Machine-learning estimates, not calculations

ML-predicted HSE06 run on zircon-type HfSiO₄, Au hopping between interstitial positions, q = 0 finished: migration barrier = 0.28 eV